Machine-learning estimates, not calculations

ML-HSE06 hybrid DFT gives barium incorporated on the zirconium sublattice complexed with carbon incorporated on the oxygen sublattice (Ba_Zr–C_O) in monoclinic ZrO2 [P21/c] (remark: shallow levels aren't counted) a transition level below conduction band (+6/+4) of 4.61 eV.